Q: What does ML-r2SCAN give for the (40-1) PtAl$_2$Ge$_6$ surface in C2/m, no. 12?
A: The work function is 4.63 eV.

Task: estimate the ML-r2SCAN result for Pd$_3$Ga$_3$Nb$_2$ in Pmmm, no. 47.
Answer: predicted band gap 0.00 eV